These calculated values have been blurred a little, so none is exact

compound	case	functional	remark	result
monoclinic HfO2	Sr_Hf-La_Hf pair	approximate HSE06	the host may rearrange around La_Hf–Sr_Hf(0); the host may rearrange around Sr_Hf(0)	binding energy of the complex (energy cost of separating the pair) for La_Hf⁰ + Sr_Hf⁰ ⇌ (La_Hf–Sr_Hf)⁰ 0.72 eV
4H-SiC	O_i-Cl_C pair	approximate HSE06	-	binding energy of the complex (energy cost of separating the pair) for Cl_C³⁺ + O_i⁰ ⇌ (Cl_C–O_i)³⁺ 0.59 eV